Machine-learning estimates, not calculations

At the ML-predicted r²SCAN+rVV10 level, a RuAl(100) [Pm3̄m]/Al₄C₃(0001) [R3̄m] junction (remark: this method failed a lab check: work of separation) shows a work of separation of 3.75 J/m².
According to ML-predicted r²SCAN+rVV10, a B(011̄2) [R3̄m]/NiTiO₃(101̄1) [R3̄] junction has a work of separation of 2.39 J/m².
At the ML-predicted r²SCAN+rVV10 level, a ZrTe(101̄0) [P6̄m2]/TiW(111) [Fd3̄m] [bcc (111)] junction shows a work of separation of 1.9 J/m².
According to ML-predicted r²SCAN+rVV10, an YPd₃(111) [Pm3̄m]/Bi₂Te₃(0001) [R3̄m] junction (remark: this method failed a lab check: work of separation) has a work of separation of 1.32 J/m².